Machine-learning estimates, not calculations

Formula, Theory, Remark, Result
Co(0001) on a La-terminated La2SiO5(010) (X1 oxyorthosilicate type) substrate, ML-estimated r²SCAN+rVV10, this method failed a lab check: a work of adhesion's change between two substrates, reversible work per unit area to separate the interface into two free surfaces 1.16 J m-2
Pnma Pd3B(001) on R3c BiFeO3(11-20), ML-estimated r²SCAN+rVV10, this method failed a lab check: work of separation, work per unit area to separate the interface into two free surfaces 2.04 J m-2
film of CaWO4(112) [I4_1/a] on NiF2(100) [P4_2/mnm], ML-estimated r²SCAN+rVV10, -, work per unit area to separate the interface into two free surfaces 0.8 J m-2
film of Ti3Al(0001) [P6_3/mmc] on Ba3V2O8(0001) [R-3m], ML-estimated r²SCAN+rVV10, this method failed a lab check: work of separation, work per unit area to separate the interface into two free surfaces 1.05 J m-2
film of Ti2O3(0001) [R-3c] on ZnTiO3(0001) [R-3], ML-estimated r²SCAN+rVV10, this method failed a lab check: work of separation, work per unit area to separate the interface into two free surfaces 3.11 J m-2
Fd-3m LiGa(111) on C2/m Hf2Te(001), ML-estimated r²SCAN+rVV10, -, work per unit area to separate the interface into two free surfaces 0.78 J m-2
film of Sr4As2O(110) [I4/mmm] on Cs2P3(111) [Fmmm], ML-estimated r²SCAN+rVV10, -, work per unit area to separate the interface into two free surfaces 0.47 J m-2
film of ScRh3(100) [Pm-3m] on HfW2(111) [Fd-3m], ML-estimated r²SCAN+rVV10, -, work per unit area to separate the interface into two free surfaces 6.22 J m-2
film of HfGeO4(112) [I4_1/a] on YPO4(100) [I4_1/amd], ML-estimated r²SCAN+rVV10, -, work per unit area to separate the interface into two free surfaces 1.65 J m-2
AgMg(110) on a SiO2(110) (rutile structure) substrate, ML-estimated r²SCAN+rVV10, this method failed a lab check: a work of adhesion's change between two substrates, reversible work per unit area to separate the interface into two free surfaces 0.97 J m-2
film of Ti3SiC2(0001) [P6_3/mmc] on ThIr5(0001) [P6/mmm], ML-estimated r²SCAN+rVV10, -, work per unit area to separate the interface into two free surfaces 6.44 J m-2
film of TiAl(001) [P4/mmm] on La2Sn2O7(100) [Fd-3m], ML-estimated r²SCAN+rVV10, this method failed a lab check: work of separation, work per unit area to separate the interface into two free surfaces 2.51 J m-2
film of Ti(10-10) [P6_3/mmc] on Sc2Si2O7(110) [C2/m], ML-estimated r²SCAN+rVV10, this method failed a lab check: work of separation, work per unit area to separate the interface into two free surfaces 1.92 J m-2
Sr(111) on LiAlO2(100) (γ-LiAlO2 structure), ML-estimated r²SCAN+rVV10, this method failed a lab check: a work of adhesion's change between two substrates, reversible work per unit area to separate the interface into two free surfaces 0.36 J m-2
film of TiRu(110) [Pm-3m] on Os(10-11) [P6_3/mmc], ML-estimated r²SCAN+rVV10, -, work per unit area to separate the interface into two free surfaces 5.74 J m-2
TiAl(101) on a TiC(001) (rock salt type) substrate, ML-estimated r²SCAN+rVV10, "this method has passed no lab check, and failed one on pairs that react", reversible work per unit area to separate the interface into two free surfaces 2.89 J m-2
film of Li2Se(111) [Fm-3m] on RbN3(100) [I4/mcm], ML-estimated r²SCAN+rVV10, -, work per unit area to separate the interface into two free surfaces 0.43 J m-2
Pnma TiSi(001) on P213 OsSi(110), ML-estimated r²SCAN+rVV10, this method failed a lab check: work of separation, work per unit area to separate the interface into two free surfaces 3.79 J m-2
P4/mmm MnPd(001) on Pm-3m NbIr3(111), ML-estimated r²SCAN+rVV10, -, work per unit area to separate the interface into two free surfaces 4.49 J m-2
P4/mbm Mo3B2(100) on Pnma Sb2Se3(100), ML-estimated r²SCAN+rVV10, this method failed a lab check: work of separation, work per unit area to separate the interface into two free surfaces 2.67 J m-2
film of TbZn(111) [Pm-3m] on KInTe2(100) [I4/mcm], ML-estimated r²SCAN+rVV10, this method failed a lab check: work of separation, work per unit area to separate the interface into two free surfaces 1.82 J m-2
film of ZrTe(10-10) [P-6m2] on RuO2(100) [P4_2/mnm], ML-estimated r²SCAN+rVV10, -, work per unit area to separate the interface into two free surfaces 0.44 J m-2
film of ZnFe2O4(111) [Fd-3m] on Ba5Ta4O15(0001) [P-3m1], ML-estimated r²SCAN+rVV10, -, work per unit area to separate the interface into two free surfaces 0.39 J m-2
film of HfMo2(110) [Fd-3m] on Ti(0001) [P6_3/mmc], ML-estimated r²SCAN+rVV10, -, work per unit area to separate the interface into two free surfaces 4.74 J m-2
Im-3m W(111) on Pm-3m ScPd3(100), ML-estimated r²SCAN+rVV10, -, work per unit area to separate the interface into two free surfaces 4.02 J m-2
film of TeO2(101) [P4_12_12] on InSb(100) [F-43m], ML-estimated r²SCAN+rVV10, -, work per unit area to separate the interface into two free surfaces 0.61 J m-2
film of AuZn(111) [Pm-3m] on TiRe(111) [Pm-3m], ML-estimated r²SCAN+rVV10, -, work per unit area to separate the interface into two free surfaces 4.38 J m-2
film of YGe(010) [Cmcm] on CoAl(100) [Pm-3m], ML-estimated r²SCAN+rVV10, -, work per unit area to separate the interface into two free surfaces 3.97 J m-2
film of V3Si(110) [Pm-3n] on BP(110) [F-43m], ML-estimated r²SCAN+rVV10, this method failed a lab check: work of separation, work per unit area to separate the interface into two free surfaces 4.16 J m-2
Fd-3m Ti2C(110) on Im-3m Na(110), ML-estimated r²SCAN+rVV10, -, work per unit area to separate the interface into two free surfaces 1.36 J m-2
film of SrGa4(101) [I4/mmm] on Dy(0001) [P6_3/mmc], ML-estimated r²SCAN+rVV10, -, work per unit area to separate the interface into two free surfaces 2.59 J m-2
Fm-3m Ir(110) on Ibam SiS2(100), ML-estimated r²SCAN+rVV10, this method failed a lab check: work of separation, work per unit area to separate the interface into two free surfaces 1.09 J m-2